# Machine-learning estimates for possibly hypothetical materials (not first-principles results)

We ran ML-r2SCAN+U on silver iron oxide (AgFeO2) (space group P63/mmc, #194) and found that its phonon free energy F_ph(200 K) is 42.4 meV/atom.
When calcium tin platinum selenide (Ca4Sn3Pt3Se16) (space group C2, #5) is calculated with ML-r2SCAN, the phonon free energy F_ph(200 K) is -2.3 meV/atom.
We ran ML-r2SCAN on M′-NdO4Ta and found that its phonon free energy F_ph(200 K) is 54.7 meV/atom.
We ran ML-r2SCAN+U on Bi2Ca2FeLiO12Y2 (space group P2/m, #10) and found that its phonon free energy F_ph(200 K) is 47.3 meV/atom.